crystal & theory & W$_{ad}$ (unrelaxed) [J m⁻²] \\
\hline
Rh(111) contact to WSSe monolayer (S side down) & ML-r2SCAN+rVV10 & 1.4 \\
Ta(111) contact to ZrNCl monolayer & ML-r2SCAN+rVV10 & 1.0 \\